Predictions of a model fitted to DFT for materials that may not exist (not simulated directly).

At the ML-HSE06 level, interstitial Bi in Ba4Bi2O in I4mm (remark: further charges may be stable) shows a transition level above valence band (+1/0) of 0.34 eV.